Provenance: each value below was estimated by a machine-learned model emulating the named method, and none was calculated or measured. Some random noise has been added.

We report the ML-r2SCAN dopant segregation energy (positive if the dopant prefers the semiconductor interior to every interface site) for S at a site normally held by Si at the buried interface of WGe2-covered Si(110) (remark: an idealized interface) as -1.95 eV.
The ML-r2SCAN functional places the interface segregation energy (referenced to the dopant inside the semiconductor, negative if the best interface site attracts it) for a substitutional S atom at the plane of contact between Na and Ge(110) (remark: an idealized interface) at -4.6 eV.
Method: ML-r2SCAN; property: solute segregation energy (energy with the dopant at its preferred interface site less that with it in the semiconductor); structure: Pd at an interstitial site at the plane of contact between VGe2 (CrSi2 type) and Si(001) (remark: an idealized interface); value: -1.6 eV.
ML-r2SCAN | a single Zr interstitial at the Si(111) face beneath a layer of La (fcc) (remark: an idealized interface) | segregation energy per dopant atom | -2.3 eV
For the segregation energy per atom (most stable interface position minus a position inside the semiconductor) of a single Mo interstitial at the boundary between Si(001) and a film of Rh2Ge (remark: an idealized interface), ML-r2SCAN yields -1.7 eV.
When amorphous PrYO3 on Ge(001) with an interstitial Ni atom at the interface (remark: an idealized interface; a learned potential made the glass) is treated with ML-r2SCAN, the segregation energy (negative when the best interface site is more stable than a site inside the semiconductor) is -0.7 eV.
Based on ML-r2SCAN, the bulk-to-interface segregation energy for substitutional Mg at an interface site in the Ga/Si(001) stack (remark: an idealized interface) is estimated at about -2.3 eV.
The entry for an interface between LaSi2 and SiGe(001) containing the Cu interstitial (remark: an idealized interface) records the ML-r2SCAN minimum segregation energy (interface minus semiconductor interior, at the most favourable site) as -1.8 eV.
Note that the ML-r2SCAN segregation energy (energy change on moving the dopant from inside the semiconductor to its most stable interface site) for a single O interstitial in the interfacial region of Ni2In3/Si(001) (remark: an idealized interface) is -0.76 eV.
The predicted segregation energy (minimum dopant energy over interface sites minus its energy within the semiconductor) for an interstitial Fe atom at the interface of Yb on SiGe(110) (remark: an idealized interface), using ML-r2SCAN, is -1.82 eV.
ML-r2SCAN segregation energy per atom (most stable interface position minus a position inside the semiconductor) for Li at an interstitial site at the interface between Sr5Ge3 and SiGe(001) (remark: an idealized interface): about -0.36 eV.
System: the B interstitial at the boundary between Ge(110) and a film of Ir2Si (Co2Si type) (remark: an idealized interface); functional: ML-r2SCAN; interfacial dopant segregation energy: -3.6 eV.
For one Cr atom in an interstitial position at an interface site in the TiOs/Si(111) stack (remark: an idealized interface), the segregation energy (negative when the best interface site is more stable than a site inside the semiconductor) expected from ML-r2SCAN is -2.1 eV.
